Properties predicted by machine learning for possibly hypothetical materials (not simulated directly)

Q: What does ML-r2SCAN+rVV10 give for amorphous silicon lanthanum oxynitride (La/(Si+La) = 0.08, N/(N+O) = 0.08) (remark: a learned potential made the glass)?
A: The Young's modulus E is 77 GPa.

Task: estimate the ML-r2SCAN+rVV10 result for a-Sn0.45Ga0.34Al0.21O1.725 (remark: a learned potential made the glass).
Answer: Young's modulus E 136 GPa

Q: What does ML-r2SCAN+rVV10 give for amorphous hafnium calcium zirconium oxynitride (Ca/(Hf+Ca+Zr) = 0.13, Zr/(Hf+Ca+Zr) = 0.08, N/(N+O) = 0.64) (remark: a learned potential made the glass)?
A: The Young's modulus E is 148 GPa.

Q: What does ML-r2SCAN+rVV10 give for amorphous Ba43Si35Co22 oxide (remark: a learned potential made the glass)?
A: The Young's modulus E is 50.8 GPa.

Q: What does ML-r2SCAN+rVV10 give for a-Ge0.08Sb0.3Te0.62 (remark: a learned potential made the glass)?
A: The Young's modulus E is 21.4 GPa.

Q: What does ML-r2SCAN give for amorphous Fe0.5Y0.32Co0.18 alloy (remark: a learned potential made the glass; the modulus is about 15% above a fully relaxed glass's)?
A: The Young's modulus E is 72 GPa.

Q: What does ML-r2SCAN+rVV10 give for a-Ta0.55La0.45O2.05 (remark: a learned potential made the glass)?
A: The Young's modulus E is 85 GPa.

Q: What does ML-r2SCAN+rVV10 give for a-Y0.45Zr0.29Hf0.26O1.775 (remark: a learned potential made the glass)?
A: The Young's modulus E is 130 GPa.

Q: What does ML-r2SCAN+rVV10 give for a-Zr0.64Si0.18Ge0.18O2 (remark: a learned potential made the glass)?
A: The Young's modulus E is 109 GPa.

Task: estimate the ML-r2SCAN+rVV10 result for amorphous In45Zn35Sn20 oxide (remark: a learned potential made the glass).
Answer: Young's modulus E 108 GPa

Task: estimate the ML-r2SCAN+rVV10 result for amorphous Y oxynitride with 61% N (remark: a learned potential made the glass).
Answer: Young's modulus E 100 GPa

Task: estimate the ML-r2SCAN+rVV10 result for amorphous silicon lanthanum zirconium oxynitride (La/(Si+La+Zr) = 0.28, Zr/(Si+La+Zr) = 0.19, N/(N+O) = 0.35) (remark: a learned potential made the glass).
Answer: Young's modulus E 107 GPa

Q: What does ML-r2SCAN+rVV10 give for a-Ta0.69W0.31O2.655 (remark: a learned potential made the glass)?
A: The Young's modulus E is 66 GPa.

Q: What does ML-r2SCAN give for amorphous Fe49Ba46Cr5 (remark: a learned potential made the glass; the modulus is about 15% above a fully relaxed glass's)?
A: The Young's modulus E is 22.5 GPa.

Task: estimate the ML-r2SCAN+rVV10 result for amorphous lanthanum silicon gallium oxynitride (Si/(La+Si+Ga) = 0.34, Ga/(La+Si+Ga) = 0.25, N/(N+O) = 0.5) (remark: a learned potential made the glass).
Answer: Young's modulus E 101 GPa

Task: estimate the ML-r2SCAN+rVV10 result for a-Al0.72Y0.28O1.5 (remark: a learned potential made the glass).
Answer: Young's modulus E 132 GPa

Task: estimate the ML-r2SCAN result for amorphous Fe0.62Co0.31B0.07 alloy (remark: a learned potential made the glass; the modulus is about 15% above a fully relaxed glass's).
Answer: Young's modulus E 157 GPa

Task: estimate the ML-r2SCAN+rVV10 result for amorphous Co43Ta34La23 oxide (remark: a learned potential made the glass).
Answer: Young's modulus E 90 GPa

Task: estimate the ML-r2SCAN+rVV10 result for amorphous 89HfO2·11GeO2 (remark: a learned potential made the glass).
Answer: Young's modulus E 142 GPa

Task: estimate the ML-r2SCAN+rVV10 result for amorphous Zr45Ni55 at 2.618 g/cm³ (remark: a learned potential made the glass).
Answer: Young's modulus E 115 GPa

Task: estimate the ML-r2SCAN result for amorphous W–Zr–B alloy (60 at.% W, 20 at.% Zr and 20 at.% B) (remark: a learned potential made the glass; the modulus is about 15% above a fully relaxed glass's).
Answer: Young's modulus E 197 GPa

Q: What does ML-r2SCAN+rVV10 give for a-In0.67Si0.33O1.665 (remark: a learned potential made the glass)?
A: The Young's modulus E is 93 GPa.

Q: What does ML-r2SCAN+rVV10 give for amorphous Lu65Nb35 oxide (remark: a learned potential made the glass)?
A: The Young's modulus E is 108 GPa.

Q: What does ML-r2SCAN+rVV10 give for a-Sn0.63Ga0.28In0.09O1.81 (remark: a learned potential made the glass)?
A: The Young's modulus E is 129 GPa.